Ti$_{9}$GaN$_{6}$ (titanium gallium nitride) [C2/m, monoclinic] by ML-DFT-r2SCAN -> enthalpy of formation -1.6 eV/atom